Machine-learning estimates, not calculations

According to estimated HSE06, a H atom at an interstitial site beside a H atom at an interstitial site in bixbyite In2O3 has a complex binding energy for total charge +2 of -0.28 eV.
According to ML-HSE06, the first-neighbour pair formed by Li substituting for Al and a vacancy left by a missing Al atom in theta-Al2O3 has a binding energy in the neutral charge state of 1.05 eV.
According to ML-estimated HSE06, the Li_Hf-Mo_Hf pair in monoclinic HfO2 has a pair binding energy at total charge +2 of 0.31 eV.
At the ML-predicted HSE06 level, one K atom in an interstitial position as a nearest neighbour of Ta at a site normally held by Zr in monoclinic ZrO2 shows an energy lowering upon pairing, Ta_Zr(0) + K_i(0) → Ta_Zr–K_i(0) of 0.33 eV.
At the ML-predicted DFT-HSE06 level, a complex of boron on the aluminum site and a vanadium interstitial in wurtzite AlN (P63mc) shows a binding energy (positive if they attract) (Fermi level at the valence band's top) of 1 eV.
According to ML-estimated HSE06, Cl on C's site next to S on Si's site in 4H-SiC has a binding energy evaluated at the valence band's top of -2.36 eV.
At the surrogate HSE06 level, the Pd-on-Si substitution adjacent to the C-on-Si substitution in silicon shows a binding energy for all-neutral constituents of 0.62 eV.
At the ML-predicted HSE06 level, F on O's site next to Te on O's site in α-quartz SiO2 shows a binding energy for E_F pinned at the conduction band's bottom of 1.06 eV.
According to ML-predicted HSE06, Ga on the Si site next to substitutional Sn on the Si sublattice in zircon, ZrSiO4 has a binding energy (positive if they attract) (Ga_Si(0) + Sn_Si(0) → Ga_Si–Sn_Si(0)) of 0.06 eV.
At the surrogate HSE06 level, a nearest-neighbor pair of tin replacing a strontium atom and beryllium replacing a strontium atom in tetragonal SrTiO3 (I4/mcm) shows an energy released by the reaction Be_Sr(0) + Sn_Sr(0) → Be_Sr–Sn_Sr(0) of 0.26 eV.
According to surrogate HSE06, La substituting for Ga in the first coordination shell of Cl at a site normally held by Sb in zinc-blende GaSb (F-43m) has an association energy for Cl_Sb(0) + La_Ga(0) → Cl_Sb–La_Ga(0) of 0.86 eV.
According to surrogate HSE06, In on Ga's site next to interstitial H in 3C-GaP has a binding energy with the Fermi level at mid-gap of 0.09 eV.
According to ML-HSE06, a complex of substitutional Na on the Ga site and a single O vacancy at nearest-neighbour separation in β-Ga2O3 has a fixed-charge binding energy for Na_Ga(0) + v_O(+2) → Na_Ga–v_O(+2) of 1.23 eV.
According to estimated HSE06, Sb substituting for Ge and one W atom in place of a host Ge atom side by side in rutile GeO2 has a stabilization energy of the pair in Sb_Ge(+1) + W_Ge(+2) → Sb_Ge–W_Ge(+3) of -0.66 eV.
According to ML-estimated HSE06, F at a site normally held by O paired with Ge occupying one Zr site at nearest-neighbour distance in HfZrO4 (Pc) (an ordered alloy) has a binding energy of the pair in charge state +1 of 0.29 eV.
At the ML-HSE06 level, the N_O-Zr_Mg complex in rock-salt MgO shows a charge-conserving binding energy for N_O(0) + Zr_Mg(+2) → N_O–Zr_Mg(+2) of 0.18 eV.
At the ML-estimated HSE06 level, a single C atom replacing As as a nearest neighbour of one Fe atom in place of a host In atom in CuAu-I ordered InGaAs2 (P-4m2) (an ordered alloy) shows a binding energy at E_F = mid-gap of -0.07 eV.
At the estimated HSE06 level, the nearest-neighbour pair of a single N vacancy and the Be-on-Si substitution in β-Si3N4 (P63/m) shows a pair binding energy (Be_Si(0) + v_N(+1) → Be_Si–v_N(+1)) of 3.72 eV.
According to surrogate HSE06, a complex of C on the La site and interstitial Cl in hexagonal La2O3 has a binding energy of the pair in charge state +4 of 0.93 eV.
At the ML-HSE06 level, substitutional As on the In sublattice paired with interstitial K in zinc-blende InP (F-43m) shows a defect-pair binding energy for As_In(+1) + K_i(+1) → As_In–K_i(+2) of -0.12 eV.
At the ML-HSE06 level, Na on the Zn sublattice and P at a site normally held by Te side by side in cubic ZnTe shows a binding energy of the complex formed via Na_Zn(-1) + P_Te(-1) → Na_Zn–P_Te(-2) of -0.18 eV.
At the ML-predicted HSE06 level, As in place of one W atom paired with Li substituting for W in 2H-WSe2 shows a binding energy (positive if they attract) (Fermi level at the conduction band's bottom) of -0.5 eV.